Properties predicted by machine learning for real and hypothetical materials (not first-principles results)

ML-r2SCAN predicts that Br dissolved in Ti at 550 K has a Gibbs energy of GB segregation of -0.55 eV.